The numbers that follow are not calculations or measurements: all are machine-learned estimates of what the specified method would give. Some random noise has been added.

ML-estimated HSE06 | the 1NN complex of C at a site normally held by O with one Mn atom in an interstitial position in monoclinic HfO2 | complex binding energy (sum of the two neutral formation energies minus that of the neutral pair) | 5.5 eV
At the ML-estimated HSE06 level, the pairing energy (isolated neutral defects minus neutral pair, positive if bound) for the Se-on-N substitution and C substituting for N side by side in Si3N4 (P63/m) is 4.3 eV.
For a pair of adjacent defects in ZnSe comprising the Zn monovacancy and a single Br atom replacing Se, the complex binding energy (sum of the two neutral formation energies minus that of the neutral pair) expected from ML-estimated HSE06 is 2.6 eV.
ML-estimated HSE06 puts the binding energy (energy released when two neutral defects form a neutral pair) for N on the As sublattice and Zn at a site normally held by Al in adjacent positions in the AlAs lattice at 0.6 eV.
